These calculated values have been blurred a little, so none is exact.

For the Al$_{0.25}$Ga$_{0.75}$As/GaAs(001) heterojunction with an interfacial Sb_As defect (at a coverage of 1.56 × 10¹⁴ atoms cm⁻²), we find the approximate r²SCAN E$_{seg}$ (relative to bulk Al$_{0.25}$Ga$_{0.75}$As) to be about -0.06 eV.
The E$_{seg}$ (relative to bulk GaAs) obtained with approximate HSE06 for In in place of Al or Ga at the interface of Al0.25Ga0.75As on GaAs(001) (1.56×10¹⁴ per cm²) is 0.0 eV.
We consider B substituting for Ge or Si at the Si/Si$_{0.75}$Ge$_{0.25}$(001) interface (at a coverage of 1.66 × 10¹⁴ atoms cm⁻²) (remark: the alloy is an ordered stand-in), for which the approximate r²SCAN E$_{seg}$ (relative to bulk Si$_{0.75}$Ge$_{0.25}$) is 0.0 eV.
With the approximate r²SCAN functional, the solute segregation energy ΔE$_{seg}$ referenced to a bulk-like site in Si for Pb in place of Ge or Si at the interface of Si0.75Ge0.25 on Si(001) (1.69×10¹⁴ per cm²) (remark: the alloy is an ordered stand-in) works out to about -0.1 eV.
The approximate r²SCAN result for the E$_{seg}$ (relative to bulk GaAs) of the In$_{0.25}$Ga$_{0.75}$As/GaAs(001) heterojunction with an interfacial N_As defect (at a coverage of 0.78 × 10¹⁴ atoms cm⁻²) is about -0.20 eV.
The approximate r²SCAN prediction for the E$_{seg}$ (relative to bulk GaAs) of Fe incorporated on Ga or In sites at the In$_{0.5}$Ga$_{0.5}$P/GaAs(001) heterojunction interface (at a coverage of 1.56 × 10¹⁴ atoms cm⁻²) is -0.17 eV.
Next is H as an interstitial at the interface of Ge on Si0.25Ge0.75(001) (1.59×10¹⁴ per cm²) (remark: the alloy is an ordered stand-in), where approximate HSE06 puts the solute segregation energy ΔE$_{seg}$ referenced to a bulk-like site in Ge at 0.0 eV.
The E$_{seg}$ (relative to bulk Si$_{0.5}$Ge$_{0.5}$) for substitutional Be on Ge or Si sites at the Si$_{0.5}$Ge$_{0.5}$/Ge(001) interface (at a coverage of 0.78 × 10¹⁴ atoms cm⁻²) (remark: the alloy is an ordered stand-in), according to approximate r²SCAN, is -0.4 eV.
For substitutional B on Ge or Si sites at the Si$_{0.5}$Ge$_{0.5}$/Ge(001) interface (at a coverage of 0.78 × 10¹⁴ atoms cm⁻²) (remark: the alloy is an ordered stand-in), approximate r²SCAN gives the E$_{seg}$ (relative to bulk Si$_{0.5}$Ge$_{0.5}$) as -0.11 eV.
This section concerns interstitial bromine at the interface of germanium grown on (001)-oriented Si$_{0.25}$Ge$_{0.75}$ (at a coverage of 0.79 × 10¹⁴ atoms cm⁻²) (remark: the alloy is an ordered stand-in), whose E$_{seg}$ (relative to bulk Si$_{0.25}$Ge$_{0.75}$) in approximate r²SCAN is about 0.02 eV.
In the approximate r²SCAN description of interstitial Cu at the AlAs/GaAs(001) interface (at a coverage of 0.78 × 10¹⁴ atoms cm⁻²), the E$_{seg}$ (relative to bulk AlAs) is 0.02 eV.
The approximate r²SCAN number for the E$_{seg}$ (relative to bulk AlN) of the AlN/GaN(0001) heterojunction with an interfacial Te_N defect (at a coverage of 2.85 × 10¹⁴ atoms cm⁻²) is about -1.29 eV.
Approximate HSE06 | the AlAs/GaAs(001) heterojunction with an interfacial N_As defect (at a coverage of 1.56 × 10¹⁴ atoms cm⁻²) | E$_{seg}$ (relative to bulk AlAs) | -0.05 eV
According to approximate HSE06, the E$_{seg}$ (relative to bulk Si$_{0.75}$Ge$_{0.25}$) for boron substituted for germanium or silicon at the interface of Si$_{0.75}$Ge$_{0.25}$ grown on Si(001) (at a coverage of 1.69 × 10¹⁴ atoms cm⁻²) (remark: the alloy is an ordered stand-in) equals 0.01 eV.
In this work, the E$_{seg}$ (relative to bulk AlN) for Be in place of Al or Ga at the interface of AlN on GaN(0001) (2.85×10¹⁴ per cm²) at the approximate HSE06 level is about 0.0 eV.
Using approximate r²SCAN, we find that the E$_{seg}$ (relative to bulk Al$_{0.25}$Ga$_{0.75}$N) for interstitial H at the Al$_{0.25}$Ga$_{0.75}$N/GaN(0001) interface (at a coverage of 2.85 × 10¹⁴ atoms cm⁻²) is 0.0 eV.
Q: What is the approximate HSE06 solute segregation energy ΔE$_{seg}$ referenced to a bulk-like site in Si for the Si$_{0.5}$Ge$_{0.5}$/Si(001) interface containing Cl interstitials (at a coverage of 1.69 × 10¹⁴ atoms cm⁻²) (remark: the alloy is an ordered stand-in)? A: -0.08 eV.
We report the approximate HSE06 solute segregation energy ΔE$_{seg}$ referenced to a bulk-like site in Si for Mg in place of Ge or Si at the interface of Si0.5Ge0.5 on Si(001) (1.69×10¹⁴ per cm²) (remark: the alloy is an ordered stand-in) as -0.5 eV.
